Values estimated by a neural network (not calculations)

At the ML-r2SCAN+rVV10 with HSE06 band edges level, I4/mcm Hf2Si(211) on C2/m As2Te3(001) (remark: this method failed a lab check) shows an electron injection barrier of 0.18 eV.

At the ML-r2SCAN+rVV10 with HSE06 band edges level, Nb₂AlC (0001) [P6₃/mmc] on MgMoN₂ (101̄2) [P6₃/mmc] (remark: this method failed a lab check) shows an electron injection barrier of 1.08 eV.

At the ML-r2SCAN+rVV10 with HSE06 band edges level, P63/mmc PtSn(10-10) on P-3m1 ThCu2P2(0001) (remark: this method failed a lab check) shows an electron injection barrier of 0.01 eV.

According to ML-r2SCAN+rVV10 with HSE06 band edges, Co₂Si (001) [Pnma] on Si₃N₄ (101̄0) [P31c] (remark: this method failed a lab check) has an electron injection barrier of 4.17 eV.

According to ML-r2SCAN+rVV10 with HSE06 band edges, I4/mmm TiAl3(001) on Fd-3m MgAl2O4(110) (remark: this method failed a lab check) has an electron injection barrier of 2.83 eV.

According to ML-r2SCAN+rVV10 with HSE06 band edges, VTc (110) [Pm3̄m] on Al₂O₃ (100) [C2/m] (remark: this method failed a lab check) has an electron injection barrier of 2.04 eV.

At the ML-r2SCAN+rVV10 with HSE06 band edges level, AlTi₄N₃ (0001) [P6₃/mmc] on AlN (101̄0) [P6₃mc] (remark: this method failed a lab check) shows an electron injection barrier of 2.44 eV.

According to ML-r2SCAN+rVV10 with HSE06 band edges, Ag (111) [Fm3̄m] on NaBr (100) [Fm3̄m] (remark: this method failed a lab check) has an electron injection barrier of 2.09 eV.

At the ML-r2SCAN+rVV10 with HSE06 band edges level, Ta (110) [Im3̄m] on BN (110) [F4̄3m] (remark: this method failed a lab check) shows an electron injection barrier of 3.06 eV.

According to ML-r2SCAN+rVV10 with HSE06 band edges, MgB₂ (101̄0) [P6/mmm] on V₂O₅ (001) [P2₁/m] (remark: this method failed a lab check) has an electron injection barrier of 0.27 eV.

At the ML-r2SCAN+rVV10 with HSE06 band edges level, LiPb (101̄1) [R3̄m] on CaSe (100) [Fm3̄m], coincidence cell 2 (remark: this method failed a lab check) shows an electron injection barrier of 0.60 eV.

According to ML-r2SCAN+rVV10 with HSE06 band edges, RuO₂ (100) [P4₂/mnm] on BaO₂ (001) [I4/mmm] (remark: this method failed a lab check) has an electron injection barrier of 3.20 eV.